These calculated values have been blurred a little, so none is exact

We ran approximate HSE06 on As on Si's site next to vanadium (V, which isn't a vacancy) on Si's site in 4H-SiC (P63mc) and found that its (1+/0) donor level above the valence band is 2.15 eV.